Machine-learning estimates, not calculations

| Crystal | Symmetry | Case | Method | Remark | Trap depth Ec − Et (0/+2) [eV] |
|---|---|---|---|---|---|
| alpha-Al2O3 | R-3c, no. 167 | defect pair of lithium incorporated on the aluminum sublattice and selenium incorporated on the oxygen sublattice | ML-estimated HSE | shallow levels aren't counted | 6.25 |